Estimated by a model fitted to DFT

crystal	symmetry	case	method	result
zinc-blende CdTe	F-43m	Y on Cd's site next to interstitial O	ML-HSE	pairing energy (Fermi energy at the valence band edge, positive if bound) 0.25 eV
Si3N4	P63/m	B migration by the interstitial mechanism, β-phase, charge 0	ML-predicted r²SCAN	migration barrier 1.04 eV